ML-r2SCAN meta-GGA gives K2Ca(H2N2O7)2·2H2O in P-1 (at 300 K) a lattice thermal conductivity κ_pure of isotopically pure material of 0.80 W/mK. ML-r²SCAN+rVV10 predicts that ordered K0.5Li0.5NbO2 in P-3m1, #164 (at a temperature of 300 K) has a lattice thermal conductivity κ_pure of isotopically pure material of 24.1 W/mK. ML-r2SCAN meta-GGA gives LiIrO2 in I-42d (at 300 K) a lattice thermal conductivity κ_pure of isotopically pure material of 16.4 W/mK. ML-r2SCAN meta-GGA predicts that PbY8In7O24 in P-1 (at 300 K) has a lattice thermal conductivity κ_pure of isotopically pure material of 3.14 W/mK.